A fitted model's guesses for possibly hypothetical materials (not simulated directly):

With ML-r2SCAN, we obtain for Zn3Au on amorphous HfO2 with 4.5 O/nm² between them (remark: a learned potential made the glass) a unrelaxed work of separation of 3.17 J/m².
With ML-r2SCAN, we obtain for the crystalline ScTaN2/a-HfO2 interface, with 2 interfacial O atoms per nm² (remark: a learned potential made the glass) a unrelaxed work of separation of 4.06 J/m².
Calculations on the BeSb/a-Al2O3 interface, with 4.5 interfacial O atoms per nm² with ML-r2SCAN (remark: a learned potential made the glass) yield a unrelaxed work of separation of 2.66 J/m².
Calculations on the Sb3Rh/a-SiO2 interface with ML-r2SCAN (remark: a learned potential made the glass) yield a unrelaxed work of separation of 0.04 J/m².
With ML-r2SCAN, we obtain for the crystalline AlTa/a-HfO2 interface, with 7 interfacial O atoms per nm² (remark: a learned potential made the glass) a unrelaxed work of separation of 2.66 J/m².
With ML-r2SCAN, we obtain for the crystalline Y3TiN4/a-HfO2 interface (remark: a learned potential made the glass) a unrelaxed work of separation of 2.55 J/m².
Calculations on crystalline VC on amorphous HfO2 with 4.5 O/nm² between them with ML-r2SCAN (remark: a learned potential made the glass) yield a unrelaxed work of separation of 3.36 J/m².
Calculations on the Ta3La/a-HfO2 interface with ML-r2SCAN (remark: a learned potential made the glass) yield a unrelaxed work of separation of 2.60 J/m².
Calculations on crystalline V3Ru on amorphous Al2O3 with 4.5 O/nm² between them with ML-r2SCAN (remark: a learned potential made the glass) yield a unrelaxed work of separation of 2.35 J/m².
With ML-r2SCAN, we obtain for the CdTl/a-HfO2 interface (remark: a learned potential made the glass) a unrelaxed work of separation of 0.37 J/m².
Calculations on largely disordered La3Ir on amorphous ZrO2 with ML-r2SCAN (remark: a learned potential made the glass) yield a unrelaxed work of separation of 4.13 J/m².
Calculations on the MnSi/a-Al2O3 interface with ML-r2SCAN (remark: a learned potential made the glass) yield a unrelaxed work of separation of 0.97 J/m².